These calculated values have been blurred a little, so none is exact.

Property: 3D migration energy Em (upper bound); system: the Hf–vacancy pair moving on the Al sublattice in corundum Al2O3 (R-3c, No. 167, q = -2); approximate r2SCAN value: 2.61 eV.
Approximate r2SCAN+rVV10 with HSE06 band edges | monolayer MoSi2N4 stacked on monolayer PbFI | band offset CBM(MoSi2N4) − CBM(PbFI) | 0.92 eV
If you need the binding energy (positive means attraction) for neutral pair from neutral constituents for C on O's site next to Ti on Hf's site in monoclinic HfO2 (P21/c), approximate HSE06 gives about 1.32 eV.
The predicted band offset VBM(PbZrO3) − VBM(BaZrO3) for PbZrO3/BaZrO3 on BaZrO3(001), using approximate dielectric-dependent hybrid + spin-orbit coupling, is about 0.97 eV.
The approximate HSE06 prediction for the E(+1/0) - E_VBM of Ga on As's site next to a vacancy of As in zinc-blende GaAs (F-43m) (remark: Ga_As–v_As can rearrange into a lower defect) is about 0.2 eV.
In the approximate HSE06 description of the N–N complex (N_O–N_O) in rhombohedral AlLaO3 (R-3c, No. 167), the E(0/-2) - E_VBM is about 2.74 eV.
At the approximate r2SCAN+rVV10 with HSE06 band edges level, the band offset CBM(CuAlTe2) − CBM(CdS) for the I-42d CuAlTe2 (110)/F-43m CdS (110) heterojunction is 1.12 eV.
The approximate r2SCAN with HSE06 band edges prediction for the n-type SBH of Rh3Se8 on c-BN(001) (remark: this method failed its lab check) is about 4.22 eV.
[approximate r2SCAN] The E(-2/-3) - E_VBM for the C–N complex (C_O–N_O) in alpha-Al2O3 (R-3c, No. 167) is about 4.35 eV.
Based on approximate HSE06, the binding energy (positive means attraction) for neutral pair from neutral constituents for the Sn–Zr complex (Sn_In–Zr_In) in bixbyite In2O3 is estimated at about -0.43 eV.
